ML-RPBE gives the LaTa6Sb6Se4S5(010) surface [P2/m] an adsorption energy of N by RPBE of 0.46 eV.
an ML model of the study of adsorption in HSE06 (starting from r2SCAN's structures) predicts that the (001) facet of Hf-Ni-Cu compound HfNi2Cu [P4/mmm] has an adsorption energy of CO by HSE06 of -2.08 eV.
ML-DFT-r2SCAN gives the L21 Fe2VSi(110) surface an adsorption energy of N by r2SCAN of -1.69 eV.
ML-DFT-r2SCAN predicts that the (111) facet of In-Sn compound In3Sn [Cmcm] has an adsorption energy of S by r2SCAN of -0.53 eV.
ML-DFT-r2SCAN predicts that the MnSiGeWO2(0001) surface [P-6m2] has an adsorption energy of F by r2SCAN of -0.93 eV.
ML-RPBE predicts that the (112) facet of Pa-Cu-In compound PaCu2In2 [P4/nmm] has an adsorption energy of CO by RPBE of -1.31 eV.
ML-RPBE predicts that the (001) facet of CaCo2P2 (calcium cobalt phosphide) [I4/mmm] has an adsorption energy of OH by RPBE of -1.47 eV.
an ML model of the study of adsorption in HSE06+D4 (starting from r2SCAN's structures) predicts that the (10-11) facet of Zr6NiSe2 (zirconium nickel selenide) [P-62m] has an adsorption energy of CO by HSE06+D4 of -3.42 eV.
an ML model of the study of adsorption in HSE06 (starting from r2SCAN+rVV10's structures) gives the (110) facet of Rh-Zn-In compound Rh3ZnIn2 [P4/mmm] an adsorption energy of CO by HSE06 of -2.19 eV.
an ML model of the study of adsorption in HSE06 (starting from r2SCAN+rVV10's structures) gives the (113) facet of Y-Ru-In compound Y5RuIn4 [P4/mmm] an adsorption energy of CO by HSE06 of -2.40 eV.
ML-DFT-r2SCAN predicts that the La6AsTe5(201) surface [C2/m] has an adsorption energy of H by r2SCAN of -0.37 eV.
an ML model of the study of adsorption in HSE06+D4 (starting from r2SCAN's structures) predicts that the (01-12) facet of Hf-Zr-Au compound Hf3Zr5Au8 [R-3m] has an adsorption energy of H by HSE06+D4 of -1.05 eV.